CsRb2PtO4 in Immm | ML-DFT-r2SCAN | C33 68 GPa
Hf₄BTe₂ in I4/m | ML-DFT-r2SCAN | C33 197 GPa
In₂AlVO₆ in R3 | ML-r²SCAN+U | C33 268 GPa
Rh₄AuZn in Cmmm | ML-DFT-r2SCAN | C33 310 GPa
Ca₃La₂Y₂ZrP₈ in P2 | ML-DFT-r2SCAN | C33 129 GPa
Mn₁₅GaSiGe₇Rh₇ in P4/mmm | ML-DFT-r2SCAN | C33 185 GPa
Co₄Ni₇Cu in I4̄m2 | ML-DFT-r2SCAN | C33 300 GPa
C₄H₁₀BIN₂O in P1̄ | ML-r²SCAN+rVV10 | C33 18 GPa
Sr₃LaAs₄ in P6₃/mmc | ML-r²SCAN+rVV10 | C33 84 GPa
Sr2LaPH5Pt9 in Pmmm | ML-DFT-r2SCAN | C33 223 GPa
Bi₂CdB₂O₇ in Pba2 | ML-DFT-r2SCAN | C33 148 GPa
BaCa3Cu4 in P3m1 | ML-r²SCAN+rVV10 | C33 31 GPa
CoMoGe₄ in C2/m | ML-r²SCAN+rVV10 | C33 293 GPa
Ni₂RhAl₃ in Cmmm | ML-DFT-r2SCAN | C33 244 GPa
Tb2Ni3Si5 in Ibam | ML-DFT-r2SCAN | C33 240 GPa
YIrPtSi₂ in P6̄m2 | ML-DFT-r2SCAN | C33 278 GPa
PtAl₄P in I4₁/amd | ML-DFT-r2SCAN | C33 190 GPa
Ta₄GeC₂As in P6̄m2 | ML-DFT-r2SCAN | C33 364 GPa
Ti₂NbAu in P4/mmm | ML-DFT-r2SCAN | C33 198 GPa
LaPd6Si3 in P63/m | ML-DFT-r2SCAN | C33 202 GPa
YSc₂O₄ in Cmcm | ML-DFT-r2SCAN | C33 320 GPa
Ba₂RhTc in I4̄m2 | ML-r²SCAN+rVV10 | C33 28 GPa
Tm₅Al₂Ga₃O₁₅ in R3̄ | ML-DFT-r2SCAN | C33 346 GPa
LiSrLa4 in Pm | ML-r²SCAN+rVV10 | C33 36 GPa
Au5InP in P4/mmm | ML-DFT-r2SCAN | C33 159 GPa
Mn₂Zr in C2/c | ML-DFT-r2SCAN | C33 178 GPa
Ce₂Rh₂Ga in P1̄ | ML-DFT-r2SCAN | C33 126 GPa
AgInSe2 in P3m1 | ML-DFT-r2SCAN | C33 86 GPa
Ti15Al3Cd4Au2 in I4/mmm | ML-DFT-r2SCAN | C33 152 GPa
Pd₈SiAs₂ in C2/m | ML-DFT-r2SCAN | C33 200 GPa
NbWCr₆ in P4/mmm | ML-DFT-r2SCAN | C33 396 GPa
La16In6SiSn in Pmmn | ML-DFT-r2SCAN | C33 66 GPa